Machine-learning estimates, not calculations

- pyrite-type CuS₂(110) grown on cubic AlAs(110): ML-predicted r²SCAN+rVV10 (remark: this method failed a lab check: work of separation) work of separation 1.19 J/m²
- P6/mmm LaGa2(10-12) on I4/mmm Ca4P2O(001): ML-predicted r²SCAN+rVV10 (remark: this method failed a lab check: work of separation) work of separation 1.29 J/m²
- cubic Cu₃Au(110) grown on rhombohedral BiAlO₃(112̄0): ML-predicted r²SCAN+rVV10 (remark: this method failed a lab check: work of separation) work of separation 1.49 J/m²
- cubic YIr₂(110) grown on orthorhombic ScGe(001): ML-predicted r²SCAN+rVV10 work of separation 3.91 J/m²
- tetragonal PdHg(101) grown on hexagonal Si₃N₄(112̄0): ML-predicted r²SCAN+rVV10 (remark: this method failed a lab check: work of separation) work of separation 1.41 J/m²
- cubic Ge(100) grown on cubic BaSnO₃(110): ML-predicted r²SCAN+rVV10 work of separation 1.59 J/m²
- orthorhombic LaRh(010) grown on orthorhombic Cu₃Ge(100): ML-predicted r²SCAN+rVV10 work of separation 1.94 J/m²
- WB(110) (α-MoB structure) with a Rh(001) overlayer: ML-predicted r²SCAN+rVV10 (remark: this method has passed no lab check, and failed one on pairs that react) work of separation 4.89 J/m²
- cubic ZrRu(100) grown on tetragonal AlGaAs₂(100) [zincblende (110)]: ML-predicted r²SCAN+rVV10 (remark: this method failed a lab check: work of separation) work of separation 3.21 J/m²
- orthorhombic VB(010) grown on cubic TiNiSn(100): ML-predicted r²SCAN+rVV10 (remark: this method failed a lab check: work of separation) work of separation 3.78 J/m²
- CsCl-type NdCd(100) grown on tetragonal Hf₂Si(211): ML-predicted r²SCAN+rVV10 work of separation 2.63 J/m²
- hexagonal CuS(0001) grown on hexagonal Zr₅Al₃C(101̄0): ML-predicted r²SCAN+rVV10 work of separation 2.98 J/m²
- β′-NbRu(101) grown on monoclinic In₂Ge₂O₇(110): ML-predicted r²SCAN+rVV10 (remark: this method failed a lab check: work of separation) work of separation 2.6 J/m²
- P-6m2 LiPd(10-10) on P63/mmc WSe2(0001): ML-predicted r²SCAN+rVV10 (remark: this method failed a lab check: work of separation) work of separation 1.18 J/m²
- cubic LaTe(100) grown on cubic Si(111): ML-predicted r²SCAN+rVV10 (remark: this method failed a lab check: work of separation) work of separation 2.08 J/m²
- cubic TbHg(110) grown on zinc-blende ZnTe(110): ML-predicted r²SCAN+rVV10 (remark: this method failed a lab check: work of separation) work of separation 1.29 J/m²
- cubic Ca₃SnO(110) grown on cubic Li₂AgSb(110): ML-predicted r²SCAN+rVV10 work of separation 1.03 J/m²
- NaTaO₃(010) (orthorhombic perovskite structure) with a Ca(111) overlayer: ML-predicted r²SCAN+rVV10 (remark: this method failed a lab check: a work of adhesion's change between two substrates) work of separation 1.07 J/m²
- P63/mmc Ti2GaN(0001) on Fm-3m Rh(100): ML-predicted r²SCAN+rVV10 work of separation 6.48 J/m²
- Im-3m W(110) on Fd-3m NdPt2(110): ML-predicted r²SCAN+rVV10 work of separation 4.17 J/m²
- Cmmm Ta5B6(010) on I4/mcm Fe2B(001): ML-predicted r²SCAN+rVV10 work of separation 7.11 J/m²
- tetragonal Ni₃P(100) grown on stannite Cu₂CdGeTe₄(001): ML-predicted r²SCAN+rVV10 (remark: this method failed a lab check: work of separation) work of separation 1.67 J/m²
- orthorhombic NiSi(001) grown on cubic YZn(111): ML-predicted r²SCAN+rVV10 work of separation 2.82 J/m²
- orthorhombic Zr₃AlN(021) grown on anti-ThCr2Si2-type Gd₂BiO₂(103): ML-predicted r²SCAN+rVV10 work of separation 2.33 J/m²